Within ML-r²SCAN, Ni6Al13Ti9Sc2Ge2 (Imm2) is found to have an interband ε_2 at 0.75 eV of 43.7. Within ML-r²SCAN, Mg2YGeP (P4/mmm) is found to have a θ_Debye of 435 K. Ag2Ca (I4_1/amd) was studied in ML-r²SCAN, where its formation enthalpy with spin-orbit coupling equals -0.27 eV atom⁻¹. Within ML-r2SCAN+rVV10, Ba6TeS5 (C2/m) is found to have a density ρ of 4.51 g cm⁻³.